Estimates, from a fitted model

# ML-estimated formation energy [eV/atom]; ML-estimated Debye temperature [K]; ML-estimated bulk modulus [GPa]; ML-estimated Knoop hardness [GPa]; ML-estimated thermal conductivity [W/(m K)]
SnIr3N (Pm-3m) -0.01 240 247 8.9 13.6
Sr4Pr2Ir2O11 -2.6 350 139 7.7 1.77
Na3WS3N -0.9 220 23.5 1.48 1.34
MgSi2Cu -0.12 480 88 6.6 30.7
K9O2 (P21/m) -0.65 140 7.0 0.280 61
Mg4GaS11 -1.0 400 59 3.89 2.29
BrN 0.23 120 7.5 0.54 2.03
Ca0.2Mg0.8O -3.1 820 145 8.4 11.3
LaAl0.91Ni4.09 -0.47 370 128 6.6 23.2
BiSe2 -0.26 150 34.5 1.21 1.05
K2GdNaI6 -1.6 120 13.6 0.60 0.59
Cu8GeTe6 -0.14 210 57 2.19 1.12
Pr5Sn3 -0.79 210 53 2.57 1.59
Rb3AlSiSnO7 -2.5 360 73 4.87 1.50
TlNaS -0.76 160 19.9 0.461 0.89
ReHO4 -1.4 220 18.9 2.35 2.61